Predictions of a model fitted to DFT:

Calculations on Ca3La2I4Br6(001) (C2/m) with ML-r²SCAN+rVV10 yield a work function of 3.67 eV. Calculations on a (110)-oriented surface of MgZnGe (magnesium zinc germanide) (P4/nmm) with ML-DFT-r2SCAN yield a work function of 4.00 eV. Calculations on V6CSi(321) (Pm-3) with ML-DFT-r2SCAN yield a work function of 3.90 eV. With ML-DFT-r2SCAN, we obtain for Ba4GeO(100) (Cmcm) a work function of 2.18 eV. With ML-DFT-r2SCAN, we obtain for a (010)-oriented surface of Sr4Zn3Ge (strontium zinc germanide) (Pmm2) a work function of 2.53 eV. Calculations on a (201)-oriented surface of AgZnIr2O4 (silver zinc iridium oxide) (P2/m) with ML-r²SCAN+rVV10 yield a work function of 4.96 eV. With ML-DFT-r2SCAN, we obtain for Zr3OTh(11-23) (R-3) a work function of 3.49 eV. Calculations on Cr2BC(110) (Cmcm) with ML-DFT-r2SCAN yield a work function of 4.45 eV.